{"formula": "Ag₁₂Te₃SF₂₀", "sg": "C2/m", "xc": "ML-r2SCAN+U", "remark": "without LO-TO splitting", "highest-frequency Γ mode without LO–TO splitting [cm^-1]": 588}
{"formula": "Mg₃Nb₂O₈", "sg": "C2/c", "xc": "ML-r2SCAN meta-GGA", "static relative permittivity": 12.4}
{"formula": "Pt₃Sn/F-terminated diamond (111) stack", "xc": "ML-r2SCAN with HSE06 band edges", "remark": "this method failed a lab check", "Schottky barrier Φn [eV]": 1.21}
{"formula": "GeSn", "sg": "P63mc", "xc": "ML-r2SCAN+rVV10", "average linear thermal expansion coefficient at 300 K [×10⁻⁶ K⁻¹]": 5.8}
{"formula": "amorphous 55.3MgO–38.3SiO₂–6.4Y₂O₃ (mol%)", "xc": "an ML model of a learned potential", "mass per unit volume [g/cm³]": 3.13}
{"formula": "Zn3ZrHf2N6", "sg": "Imm2", "xc": "ML-r2SCANh", "high-frequency dielectric constant ε∞": 7.09}
{"formula": "Sm₂Gd₂SCl₈O", "sg": "C2/m", "xc": "ML-DFT-LDA", "G [GPa]": 19.7}
{"formula": "Sr₂N", "sg": "R3̄m", "xc": "ML-optB86b-vdW", "predicted band gap [eV]": 0.00}
{"formula": "amorphous P52Co31Y17 oxide", "xc": "ML-r2SCAN with HSE06's shift", "remark": "a learned potential made the glass; this method failed a lab check", "predicted optical band gap (Tauc) [eV]": 4.74}
{"formula": "MnZnPdAl", "sg": "F4̄3m", "case": "(331) surface", "xc": "ML-r2SCAN meta-GGA", "surface energy γ [J/m2]": 1.50}
{"formula": "CaMgNiF₆", "sg": "P3̄1c", "xc": "ML-r2SCAN+U and HSE06", "static relative permittivity": 5.57}
{"formula": "C₁₂H₁₄O₂S", "sg": "P2₁", "case": "neutral V_O, O-rich", "xc": "ML-r2SCAN+U", "formation enthalpy [eV]": 2.52}
{"formula": "BaGa2Ge", "sg": "Pnma", "xc": "ML-r2SCAN meta-GGA", "ħω_p [eV]": 2.45}
{"formula": "tetragonal KrF₂ (101)/TiO₂ (112) (I4₁/amd) interface", "xc": "ML-r2SCAN+rVV10 with HSE06 band edges", "VBM of KrF₂ relative to TiO₂ [eV]": -0.96}
{"formula": "Hf₂Mg₂Zr₁₂Sn", "sg": "P2₁/m", "xc": "ML-r2SCAN meta-GGA", "enthalpy of formation [eV per atom]": -0.05}
{"formula": "MgNiAgSn", "sg": "Pc", "case": "(010) surface", "xc": "ML-RPBE", "RPBE adsorption energy of H [eV]": -0.28}